Estimated by a model fitted to DFT

At the estimated r2SCAN+rVV10 level, Fm-3m Rb2TeCl6(110) on F-43m ZnSe(110) shows a work of separation of 0.22 J/m².
At the estimated r2SCAN+rVV10 level, P63/mmc CrSb(10-10) on Fd-3m HfW2(100) shows a work of separation of 3.68 J/m².